ML estimates (not calculations).

At the ML-r2SCAN meta-GGA level, largely disordered Al3Cu on a HfSiO4 substrate, with 4.5 interfacial O atoms per nm² (remark: a learned potential made the glass) shows an unrelaxed work of separation of 2.0 J/m^2.